Estimates, from a fitted model

# ML-estimated fundamental band gap [eV]
tetragonal ZnCd0.9Hg0.1C4S4N4 [I-4, No. 82], 3.7
Cs3Bi1.1Sb0.9Cl9, 2.8
Sr2EuTaO6, 3.6
La0.42Sm1.58Ga0.33SbS5, 1.7
Zn2V1.9Ta0.1O7, 2.5
RbTa(PO4)2, 4.6
Zn(AuO3)2, 2.2
CsSnI2Cl, 1.5
Cs0.9K0.1Cd4Ga5S12, 3.0
YZn3Sb0.03As2.97, 0.55
ordered PtSe0.25S0.75, 0.9
CuBiPdS3, 0.74
K0.75Cs0.25H, 4.7
YTeBiO2, 0.9
orthorhombic Ca4.6Mg0.4TaN5 [Pbcm, No. 57], 2.4
CsTm2Cu3S5, 2.2
Sr1.98Ca0.02CuWO6, 2.4
ErAsS4, 2.4
Ag2CdSn0.1Ge0.9S4, 2.2
Sc0.55Al0.45N, 3.1
monoclinic Rb2Cd3I8 [Cm, No. 8], 3.2
Co0.31Ga0.69As, 0.79
V2.8Co0.2Pb5ClO12, 2.4
Ag2PtO3, 1.0
KV2H3O7, 2.9
Cs4Sn3I9Br3, 1.5
CaCuSO, 1.6
Al0.1Ga0.9P, 2.3
BaAgAuSi0.04Ge0.96Se4, 1.6
In1.9Cu0.08Se2.92, 1.4
BaNd1.2La0.8S4, 2.7
LiEr(TaO3)4, 4.4